The room-temperature ML-estimated formation enthalpy in Cr4Zr is -0.06 eV/atom.